Estimates for ideal, clean interfaces

We ran ML-r2SCAN+rVV10 on R32 Ni3Se2(10-11) on P-3m1 Ta2C(10-10) and found that its work of separation is 3.6 J m⁻².